Estimates for ideal, clean interfaces

At the ML-r2SCAN+rVV10 level, a ruthenium aluminide (100)/CaGe2O5(010) junction (remark: this method failed a lab check: work of separation) shows a work of separation of 1.79 J/m2. According to ML-r2SCAN+rVV10, an AlTi4N3(0001)/MgO2H2(0001) junction (remark: this method failed a lab check: work of separation) has a work of separation of 0.73 J/m2. At the ML-r2SCAN+rVV10 level, a niobium-germanium(110)/Cu2SnTe3(010) junction shows a work of separation of 3.1 J/m2. According to ML-r2SCAN+rVV10, Im-3m Mo(110) on Fm-3m TaC(100) has a work of separation of 3.77 J/m2.